Values estimated by a neural network for known or invented materials

Compound	Symmetry	System	Theory	Remark	Result
In0.0625Ga0.9375N/In0.0625Al0.6875Ga0.25N on GaN(0001)	-	-	ML-HSE06 with spin–orbit coupling	this method failed a lab check	conduction band step from the first layer to the second layer 0.79 eV
K2TlVSe4(001) surface	I-42m, no. 121	from the bulk band edges	ML-r²SCAN+rVV10	-	ionization potential (IP) 5.19 eV
LaAl3Te6	P-62m, no. 189	Te-site F, in the growth that favours it most	ML-r²SCAN+rVV10 with HSE06 band edges	further charges may be stable	formation energy with the Fermi level at midgap 1.42 eV
SrMn2Sn4(211) surface	P4_2/mnm, no. 136	-	ML-r2SCAN meta-GGA	-	work function φ 3.92 eV
Rh5Sn4(100) surface	C2, no. 5	-	ML-RPBE	-	E_ads(C) from RPBE 2.86 eV
In2MoO6	P2, no. 3	-	ML-r2SCAN meta-GGA	-	electron band mass 1.58 m₀
amorphous Y51Si40Al9 oxide	-	-	ML-r2SCAN meta-GGA	a learned potential made the glass	estimated band gap (tail states included) 4.58 eV
Al0.1875Ga0.8125Sb/In0.5625Al0.3125Ga0.125As0.75Sb0.25 on GaSb(001)	-	-	ML-HSE06 with spin–orbit coupling	this method failed a lab check	conduction band step from the first layer to the second layer -0.58 eV
RbFeO(PO4)Cl	P4/nmm	-	ML-r²SCAN+U	-	electron band mass 14.0 m₀
Mg3Ta4Sn4Rh5	I4/m	(001) surface	ML-r2SCAN meta-GGA	-	work function φ 3.94 eV
Er7MgAl8Pd7	P31m, no. 157	-	ML-r2SCAN meta-GGA	-	Drude plasma frequency 3.12 eV
SrScCrO4	Pnma, no. 62	-	ML-r2SCAN meta-GGA	-	E_f -3.15 eV per atom
Cs2NaYI6	P2_1/c, no. 14	-	ML-HSE06 hybrid DFT	-	estimated E_gap 4.34 eV
tetragonal Ga2AsP(001) [zincblende (100)] grown on cubic Mg3NF3(100)	-	-	ML-r²SCAN+rVV10 with HSE06 band edges	-	valence band step from the substrate to the film 2.41 eV
Cr(110)/Li-ended LiAlO2(101) stack	-	-	ML-r²SCAN+rVV10	this method failed a lab check	W_sep 1.02 J m-2
CaMgSi (calcium magnesium silicide)	P4/nmm, no. 129	-	ML-r2SCAN meta-GGA	-	E_f -0.48 eV per atom